ML-HSE06 gives K8MgTl10 (No. 174) a predicted electronic band gap of 0.06 eV. ML-r2SCAN gives TlAu3S2 (No. 2) a bulk modulus B of 22.7 GPa.